Output of a DFT surrogate for possibly hypothetical materials.

We ran ML-r²SCAN+rVV10 on the fcc Cu(111)/tetragonal CuAlS2(101) interface (remark: this method failed a lab check) and found that its work per unit area to separate the interface into two free surfaces is 1.3 J m-2.
When the anti-Ruddlesden–Popper Ca4Bi2O(001)/tetragonal SnO2(110) interface is calculated with ML-r²SCAN+rVV10 (remark: this method failed a lab check), the work per unit area to separate the interface into two free surfaces is 1.2 J m-2.
When the tetragonal Cr5B3(001)/orthorhombic SiS2(010) interface is calculated with ML-r²SCAN+rVV10 (remark: this method failed a lab check), the work per unit area to separate the interface into two free surfaces is 2.7 J m-2.
When the hexagonal Zr(10-10)/tetragonal SnO2(101) interface is calculated with ML-r²SCAN+rVV10 (remark: this method failed a lab check), the work per unit area to separate the interface into two free surfaces is 5.9 J m-2.
When the tetragonal Sr2ZnN2(001)/monoclinic Ir4Si5(10-1) interface is calculated with ML-r²SCAN+rVV10 (remark: this method failed a lab check), the work per unit area to separate the interface into two free surfaces is 2.0 J m-2.
When P42/mnm MgF2(101) on I-42m Cu2ZnSiTe4(110) is calculated with ML-r²SCAN+rVV10 (remark: this method failed a lab check), the work per unit area to separate the interface into two free surfaces is 0.3 J m-2.
We ran ML-r²SCAN+rVV10 on the rock-salt CdO(100)/cubic CeO2(111) interface (remark: this method failed a lab check) and found that its work per unit area to separate the interface into two free surfaces is 1.0 J m-2.
When the hexagonal TaSi2(10-10)/tetragonal CuGaTe2(110) interface is calculated with ML-r²SCAN+rVV10 (remark: this method failed a lab check), the work per unit area to separate the interface into two free surfaces is 1.6 J m-2.